Task: estimate the ML-r²SCAN result for a CuTe contact on Si(001).
Answer: interfacial energy σ 0.51 J/m^2

Q: What does ML-r2SCAN+rVV10 with HSE06 band edges give for orthorhombic Sb2Se3(100) covered by rhombohedral As(0001) (remark: this method failed a lab check)?
A: The n-type Schottky barrier height is 0.23 eV.